Estimated by a model fitted to DFT

Compound	Symmetry	System	Method	Remark	(3−/4−) transition level above the valence band [eV]
HfO2	Pca21	vacancy–Co complex (Vac(Hf)–Co(i))	ML-estimated DFT-HSE06	shallow levels aren't counted	5.23